# Properties predicted by machine learning for possibly hypothetical materials (not simulated directly)

ML-DFT-r2SCAN gives Zr2ScMn3Zn3Ni3 in No. 12 a reflectivity at 550 nm of 54.5 %.
ML-r2SCAN+U shifted to the HSE06 gap gives NaCrP2O7 in No. 146 a reciprocal dispersive power of 50.4.
ML-r2SCAN+rVV10 gives Sr2BeP2 in Cmc21 an E of 81 GPa.
ML-DFT-r2SCAN predicts that TiCo3C in Pm-3m has an abs. cross section per particle volume (small sphere in water, 700–1350 nm) of 3.95 μm²/μm³.